Learned estimates of DFT results (not simulated directly):

Within ML-r2SCAN+rVV10 with HSE06 band edges, I41/amd ZrSiO4 (110) grown on R-3m KLaS2 (10-14) is found to have a VBM of ZrSiO4 relative to KLaS2 of -2.94 eV.